Machine-learning estimates, not calculations

{"formula": "RuB2(001) (Pmmn)/ScPt3(111) (Pm-3m)", "xc": "estimated r2SCAN+rVV10", "work of separation per unit area [J m-2]": 3.7}
{"formula": "YB2(10−11)–Bi(0001) interface", "xc": "estimated r2SCAN+rVV10", "remark": "this method has passed no lab check, and failed one on pairs that react", "interface separation energy [J m-2]": 1.3}
{"formula": "Re(10-11) (P63/mmc)/NbAs(101) (I41md)", "xc": "estimated r2SCAN+rVV10", "work of separation per unit area [J m-2]": 4.3}
{"formula": "ScPt(110) (Pm-3m)/Hf5Ge3(10-10) (P63/mcm)", "xc": "estimated r2SCAN+rVV10", "work of separation per unit area [J m-2]": 3.4}